Predictions of a model fitted to DFT (not simulated directly):

Crystal  Functional  Remark  Conduction band step from the first layer to the second layer [eV]
GaP<sub>0.875</sub>As<sub>0.125</sub>/InP<sub>0.6875</sub>As<sub>0.3125</sub> interface, (001) orientation, at the in-plane lattice constant of Al<sub>0.1875</sub>Ga<sub>0.8125</sub>P  ML-HSE06 + spin-orbit coupling  this method failed a lab check  -0.66
Al<sub>0.375</sub>In<sub>0.625</sub>As/Ga<sub>0.25</sub>Al<sub>0.75</sub>Sb interface, (001) orientation, at the in-plane lattice constant of GaSb  ML-HSE06 + spin-orbit coupling  this method failed a lab check  0.95
In<sub>0.1875</sub>Al<sub>0.5</sub>Ga<sub>0.3125</sub>P/Ga<sub>0.625</sub>In<sub>0.375</sub>P interface, (001) orientation, at the in-plane lattice constant of GaAs<sub>0.5</sub>P<sub>0.5</sub>  ML-HSE06 + spin-orbit coupling  this method failed a lab check  0.25
In<sub>0.25</sub>Ga<sub>0.75</sub>As<sub>0.625</sub>Sb<sub>0.375</sub>/Al<sub>0.875</sub>In<sub>0.125</sub>Sb interface, (001) orientation, at the in-plane lattice constant of GaSb  ML-HSE06 + spin-orbit coupling  this method failed a lab check  1.07
In<sub>0.4375</sub>Ga<sub>0.5625</sub>As<sub>0.4375</sub>Sb<sub>0.5625</sub>/Al<sub>0.6875</sub>In<sub>0.3125</sub>Sb interface, (110) orientation, at the in-plane lattice constant of In<sub>0.3125</sub>Al<sub>0.6875</sub>Sb  ML-HSE06 + spin-orbit coupling  this method failed a lab check  1.29
Al0.6875Ga0.3125As/In0.25Al0.75As on GaAs(001)  ML-HSE06 + spin-orbit coupling  this method failed a lab check  -0.11
Al0.9375Ga0.0625As0.3125Sb0.6875/In0.75Al0.25As0.6875Sb0.3125 on InP(001)  ML-HSE06 + spin-orbit coupling  this method failed a lab check  -0.63
Ga<sub>0.5</sub>In<sub>0.5</sub>P/AlSb<sub>0.1875</sub>As<sub>0.8125</sub> interface, (001) orientation, at the in-plane lattice constant of GaP  ML-HSE06 + spin-orbit coupling  this method failed a lab check  -0.45
Al0.0625Ga0.9375As0.5625Sb0.4375/In0.625Al0.375As on InP(001)  ML-HSE06 + spin-orbit coupling  this method failed a lab check  -0.13
Si<sub>0.46875</sub>Ge<sub>0.5</sub>Sn<sub>0.03125</sub>/Si interface, (001) orientation, at the in-plane lattice constant of Si<sub>0.25</sub>Ge<sub>0.75</sub>  ML-HSE06 + spin-orbit coupling  this method failed a lab check  -0.52
Si/Si interface, (001) orientation, at the in-plane lattice constant of InP  ML-HSE06 + spin-orbit coupling  this method failed a lab check  0.01
In<sub>0.25</sub>Ga<sub>0.75</sub>As<sub>0.75</sub>Sb<sub>0.25</sub>/InP interface, (001) orientation, at the in-plane lattice constant of InP  ML-HSE06 + spin-orbit coupling  this method failed a lab check  0.15
Ga<sub>0.5625</sub>In<sub>0.4375</sub>As/Al<sub>0.0625</sub>Ga<sub>0.9375</sub>As<sub>0.9375</sub>P<sub>0.0625</sub> interface, (001) orientation, at the in-plane lattice constant of GaAs  ML-HSE06 + spin-orbit coupling  this method failed a lab check  0.40
In<sub>0.8125</sub>Ga<sub>0.1875</sub>As<sub>0.9375</sub>Sb<sub>0.0625</sub>/Ga<sub>0.3125</sub>In<sub>0.6875</sub>P interface, (001) orientation, at the in-plane lattice constant of InSb  ML-HSE06 + spin-orbit coupling  this method failed a lab check  0.33
InP<sub>0.25</sub>As<sub>0.75</sub>/In<sub>0.9375</sub>Ga<sub>0.0625</sub>As<sub>0.8125</sub>Sb<sub>0.1875</sub> interface, (110) orientation, at the in-plane lattice constant of GaSb  ML-HSE06 + spin-orbit coupling  this method failed a lab check  0.01
Ga<sub>0.125</sub>In<sub>0.875</sub>As/Zn<sub>0.1875</sub>Cd<sub>0.125</sub>Mg<sub>0.6875</sub>Se interface, (001) orientation, at the in-plane lattice constant of InP  ML-HSE06 + spin-orbit coupling  this method failed a lab check  0.96
In<sub>0.625</sub>Al<sub>0.375</sub>As<sub>0.625</sub>Sb<sub>0.375</sub>/Al<sub>0.0625</sub>In<sub>0.9375</sub>As interface, (001) orientation, at the in-plane lattice constant of In<sub>0.625</sub>Al<sub>0.375</sub>As  ML-HSE06 + spin-orbit coupling  this method failed a lab check  -0.60
In0.625Ga0.375Sb/In0.875Ga0.125As on InP0.625Sb0.375(001)  ML-HSE06 + spin-orbit coupling  this method failed a lab check  -0.73
ZnTe/Ga<sub>0.8125</sub>In<sub>0.1875</sub>As interface, (001) orientation, at the in-plane lattice constant of GaAs  ML-HSE06 + spin-orbit coupling  this method failed a lab check  -0.85
Ge<sub>0.28125</sub>Si<sub>0.71875</sub>/ZnTe<sub>0.4375</sub>S<sub>0.5625</sub> interface, (110) orientation, at the in-plane lattice constant of Ge  ML-HSE06 + spin-orbit coupling  this method failed a lab check  0.49
Hg<sub>0.25</sub>Cd<sub>0.6875</sub>Mg<sub>0.0625</sub>Te/Mg<sub>0.5</sub>Cd<sub>0.5</sub>Te interface, (001) orientation, at the in-plane lattice constant of GaSb  ML-HSE06 + spin-orbit coupling  this method failed a lab check  0.77
GaAs0.625P0.375/Al0.9375Ga0.0625As0.8125Sb0.1875 on InP(110)  ML-HSE06 + spin-orbit coupling  this method failed a lab check  0.62
GaAs0.625P0.375/GaP on GaAs(001)  ML-HSE06 + spin-orbit coupling  this method failed a lab check  -0.19
Ga<sub>0.9375</sub>In<sub>0.0625</sub>As/Zn<sub>0.5</sub>Cd<sub>0.5</sub>S<sub>0.9375</sub>Se<sub>0.0625</sub> interface, (001) orientation, at the in-plane lattice constant of GaAs  ML-HSE06 + spin-orbit coupling  this method failed a lab check  -0.14
Zn<sub>0.0625</sub>Mg<sub>0.9375</sub>S<sub>0.6875</sub>Se<sub>0.3125</sub>/ZnSe<sub>0.9375</sub>S<sub>0.0625</sub> interface, (001) orientation, at the in-plane lattice constant of InP  ML-HSE06 + spin-orbit coupling  this method failed a lab check  -0.58
GaSb/HgTe interface, (001) orientation, at the in-plane lattice constant of GaSb  ML-HSE06 + spin-orbit coupling  this method failed a lab check  -0.66
Ga<sub>0.875</sub>In<sub>0.125</sub>As/Ga<sub>0.5625</sub>In<sub>0.4375</sub>P interface, (110) orientation, at the in-plane lattice constant of In<sub>0.1875</sub>Al<sub>0.8125</sub>As  ML-HSE06 + spin-orbit coupling  this method failed a lab check  0.29
In0.1875Al0.8125As0.0625P0.9375/ZnSe on GaAs(110)  ML-HSE06 + spin-orbit coupling  this method failed a lab check  -0.02
GaP<sub>0.3125</sub>As<sub>0.6875</sub>/Al<sub>0.6875</sub>In<sub>0.3125</sub>P interface, (110) orientation, at the in-plane lattice constant of Ge  ML-HSE06 + spin-orbit coupling  this method failed a lab check  -0.05
Al<sub>0.5625</sub>Ga<sub>0.4375</sub>As<sub>0.875</sub>Sb<sub>0.125</sub>/InP interface, (001) orientation, at the in-plane lattice constant of In<sub>0.1875</sub>Al<sub>0.8125</sub>As  ML-HSE06 + spin-orbit coupling  this method failed a lab check  -0.56
Ge<sub>0.9375</sub>Si<sub>0.0625</sub>/Ge interface, (001) orientation, at the in-plane lattice constant of Si<sub>0.375</sub>Ge<sub>0.625</sub>  ML-HSE06 + spin-orbit coupling  this method failed a lab check  0.00
InAs0.5P0.5/Al0.375Ga0.625As on GaSb(001)  ML-HSE06 + spin-orbit coupling  this method failed a lab check  0.31